Rough figures, taken from calculations and perturbed at random.

The approximate DFT-HSE06 segregation energy E$_{seg}$ from the InP interior for antimony substituted for arsenic or phosphorus at the interface between In$_{0.5}$Al$_{0.5}$As and the InP(001) substrate (1.43×10¹⁴ per cm²) is 0.1 eV.
The short answer is that the approximate DFT-HSE06 pairing energy for $\mathrm{La_{Hf}}$ (q = 0) + $\mathrm{Lu_{Hf}}$ (q = 0) ⇌ ($\mathrm{La_{Hf}}$-$\mathrm{Lu_{Hf}}$) (q = 0) (positive = bound) for the lanthanum–lutetium complex ($\mathrm{La_{Hf}}$–$\mathrm{Lu_{Hf}}$) in monoclinic hafnium(IV) oxide (remark: the host may rearrange around La_Hf–Lu_Hf(0)) is 0.51 eV.
Going by approximate r2SCAN+rVV10, the ideal work of separation (W$_{sep}$) for bismuth telluride (0001)/strontium titanate (110) should be about 0.04 J m⁻².
As for Ga$_{2}$AsP(100) [zincblende (110)]/monoclinic gallium oxide (100), the ideal work of separation (W$_{sep}$) with approximate r2SCAN+rVV10 comes out at about 0.7 J m⁻².
With the approximate DFT-r2SCAN functional, the segregation energy E$_{seg}$ from the Si$_{0.5}$Ge$_{0.5}$ interior for S in place of Ge or Si at the interface of Si0.5Ge0.5 on Si(111) (1.95×10¹⁴ per cm²) (remark: the alloy is an ordered stand-in) works out to about -0.22 eV.
The band offset CBM(top layer) − CBM(bottom layer) that approximate r2SCAN+rVV10 with HSE06 band edges assigns to the 2D heterostructure boron nitride/PtSeTe is about 1.8 eV.
For the p-type barrier height of a cadmium contact to cadmium selenide (000$\bar{1}$) (remark: this method failed a lab check: a barrier's change between two contacts on one III–V crystal; this method failed a lab check: a barrier's change between two nitrides or other such compounds on Si or Ge), approximate r2SCAN with HSE06 band edges yields about 1.26 eV.
Evaluating the shift of the VBO and CBO (In$_{0.5}$Al$_{0.5}$As − InP) for scandium substituted for aluminum or indium at the interface between In$_{0.5}$Al$_{0.5}$As and the InP(001) substrate (1.43×10¹⁴ per cm²) with approximate DFT-HSE06 gives about 0.0 eV.
